Surrogate-model predictions.

We ran ML-r2SCAN with HSE06 band edges on Zr$_{5}$Si$_{3}$/SiGe(001) (remark: this method failed a lab check) and found that its electron barrier height is 0.50 eV.
When PtAl$_{2}$/AlGaSb$_{2}$(110) is calculated with ML-r2SCAN with HSE06 band edges (remark: this method failed a lab check), the electron barrier height is 0.42 eV.
We ran ML-r2SCAN with HSE06 band edges on YGa$_{2}$/GaSb(001) (remark: this method failed a lab check) and found that its electron barrier height is 0.23 eV.
We ran ML-r2SCAN with HSE06 band edges on NbPt2 on c-BN(110) (remark: this method failed a lab check) and found that its electron barrier height is 3.14 eV.